YRhIn2 (space group Cmcm)
functional: ML-DFT (r2SCAN)
αV/3 at 300 K: 12.8 ppm/K

V4PtC2N (space group R-3m)
functional: ML-r²SCAN, quasi-harmonic to first order
αV/3 at 300 K (r2SCAN): 7.4 ppm/K

Zr12Ge7Te4P2 (space group P-43m)
functional: ML-r²SCAN, quasi-harmonic to first order
αV/3 at 300 K (r2SCAN): 9.3 ppm/K

SrAlC2 (space group C2/m, #12)
functional: ML-DFT (r2SCAN)
αV/3 at 300 K: 9.6 ppm/K

Ti3Sb (space group Cmcm, #63)
functional: ML-DFT (r2SCAN)
αV/3 at 300 K: 10.0 ppm/K

La5SiNi6 (space group C2/m, #12)
functional: ML-DFT (r2SCAN)
αV/3 at 300 K: 11.3 ppm/K

GdDyV3Si3O2 (space group P-3m1, #164)
functional: ML-r²SCAN, quasi-harmonic to first order
αV/3 at 300 K (r2SCAN): 7.9 ppm/K

U2RhC2 (space group I4/mmm)
functional: ML-r²SCAN, quasi-harmonic to first order
αV/3 at 300 K (r2SCAN): 6.7 ppm/K

Ti4VN5 (space group I4/m, #87)
functional: ML-r²SCAN, quasi-harmonic to first order
αV/3 at 300 K (r2SCAN): 6.9 ppm/K

Hf8In3BiN4 (space group Cm, #8)
functional: ML-DFT (r2SCAN)
αV/3 at 300 K: 8.2 ppm/K

Sr2GaSi3 (space group Pmm2, #25)
functional: ML-r²SCAN, quasi-harmonic to first order
αV/3 at 300 K (r2SCAN): 16.0 ppm/K

Ba2MgGe2OS6 (space group P-42_1m, #113)
functional: ML-DFT (r2SCAN)
αV/3 at 300 K: 10.7 ppm/K